Approximate values: calculated results with some random noise added.

Applied to V$_{Al}$-mediated Be$_{Al}$ diffusion in AlAs (aluminum arsenide) (net charge -4) (remark: The guest and the vacancy have formal charges of one sign, so they may repel, and be kept together only by the definition), approximate HSE06 gives the migration energy (E$_m$) for three-dimensional transport as 2.0 eV.
In this work, the migration energy in the (0 0 1) plane for B interstitial migration in ZnO (zinc oxide) (triply positive) at the approximate r²SCAN level is about 1.4 eV.
The approximate PBE0 number for the double acceptor level (-2/-1) below E$_c$ of interstitial O adjacent to a F dopant on an O site in bixbyite yttrium oxide (remark: F_O–O_i(-1) has rearranged away from the named sites; F_O–O_i(-2) has rearranged away from the named sites; at or just beyond a band edge in HSE06) is 0.4 eV.
System: Ge migration by the interstitial mechanism in SnO (P4/nmm, tetragonal, charge +2); functional: approximate r²SCAN; activation barrier for 3D migration (upper bound): 0.87 eV.
System: Ge in place of Ga or In at the interface of In0.5Ga0.5P on GaAs(001) (1.56×10¹⁴ per cm²); functional: approximate r²SCAN; E(solute at interface) − E(solute in bulk In$_{0.5}$Ga$_{0.5}$P): about -0.06 eV.
For Ga on Al's site next to a vacancy of Al in θ-Al2O3 (C2/m), we find the approximate r²SCAN double acceptor level (-2/-1) above E$_v$ to be 0.58 eV.
The valence-band edge of SrSnO$_3$ above that of BaMg$_2$Bi$_2$ obtained with approximate r2SCAN+rVV10 with HSE06 band edges for orthorhombic SrSnO$_3$(010) on a trigonal BaMg$_2$Bi$_2$(0001) substrate is -3.36 eV.
Based on approximate HSE06, the binding energy of the complex (positive means attraction) for neutral defects for the H interstitial adjacent to an Al monovacancy in rhombohedral lanthanum aluminate (remark: the host may rearrange around v_Al–H_i(0)) is estimated at 6.69 eV.
The binding energy of the complex (positive means attraction) for neutral defects that approximate HSE06 assigns to a S monovacancy adjacent to a S monovacancy in zinc-blende ZnS is about 0.2 eV.
If you need the double acceptor level (-2/-1) above E$_v$ for a Si monovacancy adjacent to a F dopant on an O site in quartz (silica) (P3$_2$21), approximate PBE0 gives 5.18 eV.
The binding energy of the complex (positive means attraction) for neutral defects for a Ti dopant on an In site adjacent to a Ga dopant on an In site in cubic indium oxide, according to approximate HSE06, is about 0.1 eV.
Approximate r²SCAN puts the E(solute at interface) − E(solute in bulk In$_{0.25}$Ga$_{0.75}$N) for Mg substituting for Ga or In at the In$_{0.25}$Ga$_{0.75}$N/GaN(0001) interface (2.85×10¹⁴ per cm²) at about 0.01 eV.
Within the approximate r²SCAN approximation, the binding energy of the complex (positive means attraction) for (Cl$_{S}$-V$_{Mo}$)$^{-3}$ from Cl$_{S}^{0}$ + V$_{Mo}^{-3}$ for a Mo monovacancy adjacent to a Cl dopant on a S site in 2H-molybdenum disulfide (remark: Cl_S–v_Mo(-3) may not be converged; v_Mo(-3) may not be converged) takes the value about 2.38 eV.
